Machine-learning estimates, not calculations

crystal, functional, W_sep [J m-2]
Cmc21 Sr2Nb2O7(010) on Fm-3m NaCl(100), ML-predicted r²SCAN+rVV10, 0.6
orthorhombic LaYO₃(110)/hexagonal K₃Sb(101̄0), ML-predicted r²SCAN+rVV10, 0.8